Estimated by a model fitted to DFT

monoclinic HfO2 (space group P21/c), nearest-neighbour pair of a single B atom replacing Hf and substitutional Si on the Hf site by ML-estimated HSE06 (remark: shallow levels aren't counted) => E(-1/-3) − E_VBM 5.04 eV